Surrogate-model predictions

At the ML-estimated HSE06 level, the Ag_Hf-S_O pair in monoclinic HfO2 (remark: shallow levels aren't counted) shows a position of the +1/-1 level above the VBM of 2.42 eV.